Within ML-r²SCAN+U, rhombohedral As₂Pt₃O₈ (R3̄m) is found to have a shear modulus G of 32.0 GPa.
LiLa2IBr6 (P-42c) was studied in ML-r²SCAN+rVV10, where its effective mass (holes) equals 2.40 m₀.
P63/mmc WSe2(0001) on P-31m CdAs2O6(10-10) was studied in ML-r²SCAN+rVV10 with HSE06 band edges, where its valence band discontinuity ΔEv (positive if higher in the film) equals 4.35 eV.
Within ML-DFT-PBEsol, tetragonal Y₆FeSiSn₅ (P4₂mc) is found to have a shear modulus G of 41.7 GPa.
the hexagonal ScTi₅Ga₃(101̄1) surface (P6₃/mcm) was studied in ML-DFT-r2SCAN, where its workfunction equals 3.70 eV.
Within ML-DFT-r2SCAN, the Ti₃Mo/HfO₂ interface (remark: a learned potential made the glass; this method failed a lab check) is found to have an eWF of 3.59 eV.
Within ML-DFT-r2SCAN, AuGa/α-Ga₂O₃(112̄0) is found to have an interface energy of 1.02 J/m².
Within ML-r²SCAN+rVV10, CuMgInTe3 (C222) is found to have an effective mass (holes) of 0.69 m₀.